Calculated results with some random noise added

According to approximate HSE06, the F interstitial next to the Mg-on-Si substitution in alpha-quartz SiO2 (remark: Mg_Si–F_i(+2) can rearrange into a lower defect; the host may rearrange around Mg_Si–F_i(+2); Mg_Si–F_i can rearrange into a lower defect; the host may rearrange around Mg_Si(+1); a lower state of Mg_Si(+1) may be missing; F_i(+1) can rearrange into a lower defect; F_i can rearrange into a lower defect) has a binding energy (positive if they attract) (Fermi level at the valence band's top) of 1.63 eV. At the approximate HSE06 level, Cu on Ga's site next to Sn on Ga's site in zinc-blende GaAs (remark: at or just beyond a band edge in HSE06) shows a +1/0 ionization level above the VBM of 0.19 eV. At the approximate HSE06 level, a single O vacancy as a nearest neighbour of Zr on the Hf sublattice in polar orthorhombic HfO2 shows an energy of the 0/-1 transition above the valence band top of 5.68 eV. At the approximate HSE06 level, C on Al's site next to Cl on O's site in corundum (Al2O3) (remark: C_Al–Cl_O can rearrange into a lower defect) shows a binding energy (positive if they attract) (C_Al(-1) + Cl_O(+1) → C_Al–Cl_O(0)) of 1.19 eV. At the approximate HSE06 level, F on C's site next to a vacancy of Si in 4H-SiC shows a transition level for -2/-3 relative to the VBM of 2.53 eV. At the approximate HSE06 level, the +2 state of Zn atom at an interstitial site in monoclinic ZrO2 shows a kinetic barrier to long-range diffusion (within the (1 0 0) plane) of 1.83 eV. According to approximate HSE06, a V_B vacancy beside C in place of one B atom in bulk hexagonal BN has a transition level above valence band (-1/-2) of 3.79 eV. At the approximate HSE06 level, F in place of one O atom next to Mg substituting for Sc in cubic Sc2O3 [Ia-3] (remark: a level of F_O–Mg_Sc(-2) may be missing) shows a 0/-2 level relative to the VBM of 5.35 eV. According to approximate HSE06, substitutional O on the N site directly beside the Li-on-Al substitution in 2H-AlN has a binding energy when E_F lies at the valence band's top of 0.14 eV. At the approximate HSE06 level, Li at a site normally held by Ga adjacent to the Sn_Ga substitutional defect in β-Ga2O3 shows a Fermi-level-dependent binding energy at the conduction band's bottom of 1.27 eV. According to approximate HSE06, an antimony atom occupying a silicon site paired with an extra, interstitial nitrogen atom in diamond cubic Si [Fd-3m] has a Fermi-level-dependent binding energy at the conduction band's bottom of 1.15 eV. According to approximate HSE06, the first-neighbour pair formed by a vacancy left by a missing Ga atom and an interstitial F atom in wurtzite GaN (remark: v_Ga–F_i can rearrange into a lower defect) has a -1/-2 thermodynamic level (from VBM) of 2.12 eV. At the approximate r2SCAN level, mobile interstitial Ti carrying total charge +1 in Ge [Fd-3m] (diamond-cubic, unpaired electrons: 3) shows a migration energy (in all three dimensions) of 1.18 eV. According to approximate HSE06, Al on C's site next to O on C's site in diamond has a binding energy (attraction positive) for Al_C(0) + O_C(+1) → Al_C–O_C(+1) of 4.98 eV. According to approximate HSE06, a complex of a single H interstitial and the Re-on-W substitution at nearest-neighbour separation in 2H-WSe2 has a +2/+1 charge-state transition energy above the VBM of 0.25 eV. At the approximate HSE06 level, a single W atom replacing Hf and Al on the Zr sublattice side by side in HfZrO4 [Pc] (an ordered alloy) shows a charge-conserving binding energy for Al_Zr(-1) + W_Hf(-1) → Al_Zr–W_Hf(-2) of -0.28 eV.